Estimates, from a fitted model

For each compound: ML-estimated resistivity ρ [μΩ cm]; ML-estimated atomic volume Ω [Å³]
Zr3GeC2 is 36 15.05
La0.68Lu0.32As is 220 26.8
Mo0.8Pt0.2Si2.067 is 57 13.74
V3Hf is 80 15.88
N0.4Ti0.6V8 is 90 13.58
Na0.95Eu0.05 is 12 40.7
MgCuEu is 33 24.8
Lu2Pr3B26 is 19 10.04
K5Ba3O (Pnma) is 34 58.4
Sn3CoCe5 is 200 28.3
TlLa2S2 (I4/mmm) is 90 28.3
TmLa2B2C is 110 19.37
V2TiCo3B9 (Pm-3m) is 58 8.16
Ba3Cs5N (Pnma) is 110 70.5
CoZn3Hf4N3 is 68 13.55
LaNGe2 (Cmcm) is 90 18.96